A fitted model's guesses for known or invented materials.

ML-r2SCAN meta-GGA run on Cs2PbGe3O9 in P63/m finished: negative ratio of transverse to axial strain = 0.28
ML-r2SCAN+rVV10 run on MnP₇Au₇Se₂₉ in P2₁/c, No. 14 finished: elastic constant C44 = 15 GPa
ML-r2SCAN meta-GGA run on LaMg₈Ti₉In₈Ga₃ in I4/mmm, No. 139 finished: ρ = 5.4 g/cm3
ML-r2SCAN meta-GGA run on La₄V₇Zn₄Pt₇ in C222, No. 21 finished: log-log slope of magnetic moment versus volume = 2.6